Surrogate-model predictions

According to surrogate r²SCAN+rVV10, I4/mcm Mo5Si3(101) on P4/mmm NbIr(101) has a W_sep of 4.62 J/m^2. At the surrogate r²SCAN+rVV10 level, an orthorhombic Ni2Si(100)/orthorhombic Pd7Se4(010) stack shows a W_sep of 3.03 J/m^2. At the surrogate r²SCAN+rVV10 level, a tetragonal NbGa3(001)/cubic Fe3Si(110) stack shows a W_sep of 3.48 J/m^2. At the surrogate r²SCAN+rVV10 level, a cubic LaRu2(111)/hexagonal CdBr2(0001) stack (remark: this method failed a lab check: work of separation) shows a W_sep of 0.83 J/m^2. According to surrogate r²SCAN+rVV10, a Zr(0001) coating on rock salt-type NbC(001) (remark: this method has passed no lab check, and failed one on pairs that react) has a W_sep of 3.5 J/m^2. According to surrogate r²SCAN+rVV10, Fd-3m ZnRh2O4(100) on P4/nmm NdOBr(001) has a W_sep of 1.14 J/m^2. According to surrogate r²SCAN+rVV10, an orthorhombic Ru2Si(010)/orthorhombic TiSi(110) stack has a W_sep of 3.69 J/m^2. According to surrogate r²SCAN+rVV10, a cubic YB6(110)/cubic LiH(100) stack (remark: this method failed a lab check: work of separation) has a W_sep of 2.2 J/m^2. At the surrogate r²SCAN+rVV10 level, a monoclinic GdTaO4(010)/tetragonal SrZnF4(112) stack shows a W_sep of 1.48 J/m^2. According to surrogate r²SCAN+rVV10, a cubic Pb(110)/hexagonal BN(0001) stack (remark: this method failed a lab check: work of separation) has a W_sep of 0.3 J/m^2. According to surrogate r²SCAN+rVV10, a tetragonal TiGa3(001)/orthorhombic BaMgF4(010) stack (remark: this method failed a lab check: work of separation) has a W_sep of 0.52 J/m^2. According to surrogate r²SCAN+rVV10, a cubic Ir2P(110)/tetragonal TiSb2(110) stack has a W_sep of 2.77 J/m^2. At the surrogate r²SCAN+rVV10 level, a cubic HoRh(100)/cubic VN(100) stack shows a W_sep of 2.8 J/m^2. According to surrogate r²SCAN+rVV10, a tetragonal MgH2(110)/rhombohedral NaInSe2(01-12) stack has a W_sep of 0.38 J/m^2. According to surrogate r²SCAN+rVV10, a tetragonal Ti5Se4(110)/trigonal CaCd2As2(10-11) stack (remark: this method failed a lab check: work of separation) has a W_sep of 0.65 J/m^2. At the surrogate r²SCAN+rVV10 level, a tetragonal Gd2BiO2(001)/tetragonal Cu2S(101) stack (remark: this method failed a lab check: work of separation) shows a W_sep of 2.65 J/m^2.